{"formula": "monoclinic PdIn2", "sg": "C2/m, #12", "xc": "ML-r2SCAN meta-GGA", "net magnetic moment μ [Bohr magnetons per atom]": 0.000}
{"formula": "trigonal Sn2ScMnO5Br", "sg": "P31m, #157", "xc": "ML-r²SCAN+U", "min(E_non-FM) − E_FM [meV per magnetic atom]": -11}
{"formula": "rhombohedral ZnGaAg2Sc4", "sg": "R-3m, #166", "xc": "ML-r2SCAN meta-GGA", "A_U": 1.49}
{"formula": "tetragonal Re2Mn6Mg4Ba", "sg": "I-4, #82", "xc": "ML-r2SCAN meta-GGA", "unscreened intraband plasma energy [eV]": 1.46}
{"formula": "tetragonal Ir2CoNbB", "sg": "P4/mmm, #123", "xc": "ML-r2SCAN meta-GGA", "ρ × λ (worst axis) [×10⁻¹⁶ Ω m²]": 29.1}
{"formula": "V(110)/V2C(111) (ζ-Fe2N type)", "xc": "ML-r²SCAN+rVV10", "interfacial spacing d [Å]": 1.30}
{"formula": "Ta4VSi3", "sg": "I4/mcm", "xc": "ML-r2SCAN meta-GGA", "net magnetic moment μ [Bohr magnetons per atom]": 0.000}
{"formula": "YMg21Ni14Sn5Rh7", "sg": "P-4m2", "xc": "ML-r2SCAN meta-GGA", "interband imaginary permittivity ε″ at 0.5 eV": 81}